Learned estimates of DFT results for real and hypothetical materials (not simulated directly).

formula; space group; system; functional; remark; result
a-Si0.8Sc0.2O1.9/GaN insulator-semiconductor interface; -; -; ML-r²SCAN with hybrid band edges; "a learned potential made the glass; this method failed a lab check"; electron barrier 3.78 eV
CoAl(110) coating on MnP-type NiSi(011); -; -; ML-r²SCAN+rVV10; this method failed a lab check; work of separation 3.26 J/m²
GaAlO3; R32; V on Al's site, in the growth that favours it most; ML-r²SCAN with HSE06 band edges; further charges may be stable; formation energy with Fermi level in mid gap 0.41 eV
(100)-oriented orthorhombic La10Te6Pt5Se4 surface; Pna2_1, No. 33; -; ML-r²SCAN+rVV10; -; ionization potential 4.04 eV
tetragonal AgCuMgSiO4; I-4, No. 82; Sn_Mg; ML-hybrid DFT (HSE06); further charges may be stable; transition level above valence band (0/-1) 1.90 eV
SnS monolayer supported on Ta(110); -; -; ML-r²SCAN+rVV10 with HSE06 band edges; this method failed a lab check; electron barrier 1.01 eV
tantalum titanium silicon oxide glass (Ta0.8Ti0.15Si0.05O2.4); -; -; ML-DFT (r2SCAN); a learned potential made the glass; static dielectric constant 18.9
amorphous Si53Te47; -; -; ML-r²SCAN with HSE06's shift; "a learned potential made the glass; this method failed a lab check"; estimated Tauc gap 1.11 eV
PtTe2/ZnS(110); -; -; ML-r²SCAN with HSE06 band edges; this method failed a lab check; electron barrier 1.72 eV
Ba2VO3F2; Pnma; -; ML-DFT (r2SCAN); -; bulk modulus 70 GPa
(010)-oriented monoclinic Lu3SbO3 surface; C2/m, No. 12; from the bulk band edges; ML-DFT (r2SCAN); -; ionization potential 2.93 eV
Ti3N4; P31c; -; ML-DFT (r2SCAN); -; mean lattice thermal conductivity with one isotope of each element at 300 K by the Boltzmann equation in r2SCAN 5.6 W/(m K)